1. two-layer GeS slab: ML-r2SCAN+rVV10 (remark: this method failed a lab check) energy per unit area required to separate the layers 0.461 J/m2
2. two-layer MgISe3 slab: ML-r2SCAN+rVV10 (remark: this method failed a lab check) energy per unit area required to separate the layers 0.260 J/m2
3. two-layer FeNBr slab: ML-r2SCAN+rVV10 (remark: this method failed a lab check) energy per unit area required to separate the layers 0.244 J/m2
4. two-layer Pt2SbSe2 slab: ML-r2SCAN+rVV10 (remark: this method failed a lab check) energy per unit area required to separate the layers 0.568 J/m2
5. bilayer SnBi2Te4: ML-r2SCAN+rVV10 (remark: this method failed a lab check) energy per unit area required to separate the layers 0.310 J/m2
6. two-layer YS3 slab: ML-r2SCAN+rVV10 (remark: this method failed a lab check) energy per unit area required to separate the layers 0.328 J/m2
7. two-layer LiSnN2H3 slab: ML-r2SCAN+rVV10 (remark: this method failed a lab check) energy per unit area required to separate the layers 0.338 J/m2
8. two-layer LuCl2 slab: ML-r2SCAN+rVV10 (remark: this method failed a lab check) energy per unit area required to separate the layers 0.200 J/m2
9. bilayer Hf2SbS2: ML-r2SCAN+rVV10 (remark: this method failed a lab check) energy per unit area required to separate the layers 0.376 J/m2
10. bilayer NbMoTe4: ML-r2SCAN+rVV10 (remark: this method failed a lab check) energy per unit area required to separate the layers 0.374 J/m2
11. two-layer Ta3SiSe6 slab: ML-r2SCAN+rVV10 (remark: this method failed a lab check) energy per unit area required to separate the layers 0.359 J/m2
12. two-layer IrPCl slab: ML-r2SCAN+rVV10 (remark: this method failed a lab check) energy per unit area required to separate the layers 0.319 J/m2
13. bilayer NbI2: ML-r2SCAN+rVV10 (remark: this method failed a lab check) energy per unit area required to separate the layers 0.240 J/m2
14. two-layer SrCl2O4 slab: ML-r2SCAN+rVV10 (remark: this method failed a lab check) energy per unit area required to separate the layers 0.317 J/m2
15. two-layer NiGa2S4 slab: ML-r2SCAN+rVV10 (remark: this method failed a lab check) energy per unit area required to separate the layers 0.271 J/m2
16. two-layer GePS4 slab: ML-r2SCAN+rVV10 (remark: this method failed a lab check) energy per unit area required to separate the layers 0.234 J/m2
17. two-layer Nb3RhSe8 slab: ML-r2SCAN+rVV10 (remark: this method failed a lab check) energy per unit area required to separate the layers 0.356 J/m2
18. two-layer CoPSe3 slab: ML-r2SCAN+rVV10 (remark: this method failed a lab check) energy per unit area required to separate the layers 0.296 J/m2
19. two-layer Co3S2O6Cl2 slab: ML-r2SCAN+rVV10 (remark: this method failed a lab check) energy per unit area required to separate the layers 0.279 J/m2
20. two-layer Pb5Se2I6 slab: ML-r2SCAN+rVV10 (remark: this method failed a lab check) energy per unit area required to separate the layers 0.219 J/m2
21. two-layer CoTe2Br slab: ML-r2SCAN+rVV10 (remark: this method failed a lab check) energy per unit area required to separate the layers 0.406 J/m2
22. two-layer ZnAl2S4 slab: ML-r2SCAN+rVV10 (remark: this method failed a lab check) energy per unit area required to separate the layers 0.449 J/m2
23. bilayer SbRhTe4: ML-r2SCAN+rVV10 (remark: this method failed a lab check) energy per unit area required to separate the layers 0.452 J/m2
24. two-layer SeTe slab: ML-r2SCAN+rVV10 (remark: this method failed a lab check) energy per unit area required to separate the layers 0.351 J/m2